Machine-learning estimates, not calculations

* TmIn3(110) [Pm-3m] deposited on polonium(100) [Pm-3m]: estimated r²SCAN+rVV10 work of separation 1.33 J/m²
* niobium(110) deposited on molybdenum monoboride (112): estimated r²SCAN+rVV10 (remark: this method has passed no lab check, and failed one on pairs that react) work of separation 4.77 J/m²
* Zr5Te6(11-20) [P-3m1] deposited on niobium triselenide (001) [P21/m]: estimated r²SCAN+rVV10 work of separation 1.11 J/m²
* P4/mmm TiAl(101) on Fm-3m CoSi2(111): estimated r²SCAN+rVV10 work of separation 3.41 J/m²
* yttrium hexaboride (110) [Pm-3m] deposited on IrGe4(10-11) [P3121]: estimated r²SCAN+rVV10 work of separation 1.73 J/m²
* KPrTe2(10-14) [R-3m] deposited on boron phosphide (110) [F-43m]: estimated r²SCAN+rVV10 work of separation 0.76 J/m²
* titanium(10-10) [P63/mmc] deposited on dititanium carbide (100) [Fd-3m]: estimated r²SCAN+rVV10 work of separation 3.8 J/m²
* magnesium silicon arsenide (101) [I-42d] deposited on zinc aluminum telluride (100) [I-4]: estimated r²SCAN+rVV10 work of separation 0.65 J/m²
* diplatinum silicide (101) [I4/mmm] deposited on indium monoselenide (0001) [P63/mmc]: estimated r²SCAN+rVV10 (remark: this method failed a lab check: work of separation) work of separation 0.96 J/m²
* rubidium iodate (11-20) [R3m] deposited on magnesium scandium sulfide (110) [Fd-3m]: estimated r²SCAN+rVV10 work of separation 0.73 J/m²
* R-3m Bi(01-12) on R-3m RbTbS2(10-14): estimated r²SCAN+rVV10 (remark: this method failed a lab check: work of separation) work of separation 0.35 J/m²
* titanium nitride (100) [Fm-3m] deposited on hafnium oxide (111) [Fm-3m]: estimated r²SCAN+rVV10 (remark: this method failed a lab check: work of separation) work of separation 1.54 J/m²